| Formula | Space group | Case | Functional | Remark | Result |
|---|---|---|---|---|---|
| Ba0.5Sr0.5Ti0.5Ge0.5O3/SrxPb1−xZrO3 (x = 0.5) heterostructure, pseudomorphic on K0.5Ag0.5TaO3(001) | - | - | an ML model of a dielectric-dependent hybrid + SOC | this method failed a lab check | VBO (Ba0.5Sr0.5Ti0.5Ge0.5O3 − Sr0.5Pb0.5ZrO3) -0.8 eV |
| Ge-S-Sb glass (36 at.% S and 25 at.% Sb, balance Ge) | - | - | ML-r²SCAN+rVV10 | a learned potential made the glass | mass density 4.5 g/cc |
| In0.875Ga0.125As/Al0.625Ga0.375As0.4375Sb0.5625 on In0.625Al0.375As(001) | - | - | ML-HSE06 + SOC | this method failed a lab check | VBO (In0.875Ga0.125As − Al0.625Ga0.375As0.4375Sb0.5625) -0.1 eV |
| single-layer h-BN contacted by NiSi2(111) | - | - | ML-r²SCAN+rVV10 with HSE06 band edges | this method failed a lab check | n-type SBH 3.2 eV |
| tetragonal Mg13In3Fe2SiRu | No. 123 | - | ML-r2SCAN meta-GGA | - | E_form 0.0 eV per atom |
| NiPd2Cu2 | C2/m | - | ML-r2SCAN meta-GGA | - | B_0 177 GPa |
| monoclinic Cu2HfS3 | No. 12 | - | ML-r2SCAN meta-GGA | - | electron band mass 0.8 m0 |
| orthorhombic Pb7PtTi16O40 | No. 38 | - | ML-HSE06 hybrid DFT | - | high-frequency dielectric constant 4.9 |
| tetragonal Rb2SrYbAs2 | No. 115 | at 300 K | ML-r²SCAN+rVV10 | - | lattice thermal conductivity without isotope scattering 1.3 W/m-K |
| hexagonal ScMn6Sn4Ge2 | No. 191 | - | ML-r2SCAN meta-GGA | - | plasma energy ħω_p 3.4 eV |
| K4BN2Cl | Fdd2 | - | ML-r2SCAN meta-GGA | - | r2SCAN electronic dielectric constant 2.9 |
| rhombohedral SrCa2Cu2Ge2 | No. 166 | - | ML-r2SCAN meta-GGA | - | B_0 44 GPa |
| F-43m SiC(100)/Fd-3m La2Hf2O7(110) heterointerface | - | - | ML-r²SCAN+rVV10 with HSE06 band edges | - | VBO (SiC − La2Hf2O7) 2.1 eV |
| Ga4C3 | R-3m | - | ML-r2SCAN meta-GGA | - | static dielectric constant 23 |
| orthorhombic Tc7Ir | No. 71 | - | ML-r2SCAN meta-GGA | - | elastic shear modulus 167 GPa |
| triclinic Li5LaBeF10 | No. 2 | - | ML-r2SCAN meta-GGA | - | r2SCAN electronic dielectric constant 2.1 |
| Re(0001) on Ti-ended PbTiO3(100) (tetragonal perovskite structure) | - | - | ML-r²SCAN+rVV10 with HSE06 band edges | - | n-type SBH 0.6 eV |
| monoclinic Rb6Br5F | No. 12 | - | ML-r²SCAN+rVV10 | - | effective mass (holes) 6 m0 |
| Mg12Zn3HgTe16 | Pmm2 | - | ML-r2SCAN meta-GGA | - | elastic shear modulus 15 GPa |
| orthorhombic C6O3N6 (1 1 1) surface | No. 19 | - | ML-r²SCAN+rVV10 | - | ionization potential (IP) 8.2 eV |
| TiN(001) on PbWO4(001) (scheelite structure) | - | - | ML-r²SCAN+rVV10 with HSE06 band edges | - | n-type SBH 0.6 eV |
| Cmc21 BaZnF4(110) deposited on P63mc ZnO(11-20) | - | - | ML-r²SCAN+rVV10 | this method failed a lab check | ideal work of separation 1.1 J/m2 |
| monoclinic Sr2Au4Zn5 | No. 12 | - | ML-r2SCAN meta-GGA | - | predicted band gap 0.0 eV |
| V4W4Mo | I4/mmm | (001) surface | ML-r2SCAN meta-GGA | - | work function φ 3.9 eV |
| orthorhombic Mg3Ni2Ag10Sn5 | No. 42 | - | ML-r2SCAN meta-GGA | - | predicted band gap 0.0 eV |
| Ti-B-H-Si glass (34 at.% B, 21 at.% H and 3 at.% Si, balance Ti, density 1.649 g/cm³) | - | - | ML-r²SCAN+rVV10 | a learned potential made the glass | ΔE_form -0.4 eV per atom |
| La8CoIr2 | C2/m | - | ML-r2SCAN meta-GGA | - | E_form -0.3 eV per atom |
| In9CoCu5Ag6 | C2/m | - | ML-r2SCAN meta-GGA | - | plasma energy ħω_p 5.1 eV |
| AlxGa1−xAs (x = 0.875)/GaP1−xSbx (x = 0.75) heterostructure, pseudomorphic on In0.4375Ga0.5625P(001) | - | - | ML-HSE06 + SOC | this method failed a lab check | CBO (GaP0.25Sb0.75 − Al0.875Ga0.125As) 0.1 eV |
| tetragonal Mg8AuGa2 | No. 79 | - | ML-r2SCAN meta-GGA | - | E_form -0.2 eV per atom |
| LaxBi1−xScO3 (x = 0.5)/PbTiO3 heterostructure, pseudomorphic on LaGaO3(001) | - | - | an ML model of a dielectric-dependent hybrid + SOC | this method failed a lab check | CBO (PbTiO3 − La0.5Bi0.5ScO3) -1.2 eV |
| P6/mmm VB2(10-11)/Pca21 PtGeSe(010) stack | - | - | ML-r²SCAN+rVV10 with HSE06 band edges | this method failed a lab check | n-type SBH 0.1 eV |